Estimates, from a fitted model

# ML-estimated bulk modulus [GPa]; ML-estimated formation enthalpy [eV per atom]; ML-estimated shear modulus G [GPa]
NaFe2Al9 | 90, -0.19, 53
K4CdNi2F10 | 58, -2.7, 29.3
Zn2SiNa2O5 | 82, -2.3, 34.5
Ca0.25Sr0.75Sn3 | 42.5, -0.47, 19.3
Ba8Cu10.17Ge35.83 | 65, -0.30, 31.9
Ba2Si3 | 33.7, -0.51, 21.2
KTmTe2 | 30.8, -1.6, 19.1
BaCaEu2O5 | 105, -3.3, 54
SnBr (Fm-3m) | 21.9, -0.62, 8.6
Au0.41Pd0.59Te2 (P-3m1, No. 164) | 58, -0.21, 23.9
MoVSe5 | 29.5, -0.53, 18.3
Cu0.92Li0.08Cl | 39.1, -0.80, 10.4
Sm2Bi | 57, -0.8, 29.1
Cr3N | 225, -0.36, 122
Ho26In9Ir8 | 75, -0.72, 35.2
Ba9Mo3RuSe20 | 33.3, -1.4, 15.8